Neural-network predictions for real and hypothetical materials (not first-principles results):

a-Bi16Sb40Te27Se17 was studied in ML-r2SCAN+rVV10 (remark: a learned potential made the glass), where its Young's modulus equals 24 GPa.
a-Ge10As9Te81 was studied in ML-r2SCAN+rVV10 (remark: a learned potential made the glass), where its Young's modulus equals 19 GPa.
Within ML-r²SCAN, amorphous Zr59Fe29Hf12 alloy (remark: a learned potential made the glass; the modulus is about 15% above a fully relaxed glass's) is found to have a Young's modulus of 71 GPa.
amorphous 85GeO2·15SrO was studied in ML-r2SCAN+rVV10 (remark: a learned potential made the glass), where its Young's modulus equals 55 GPa.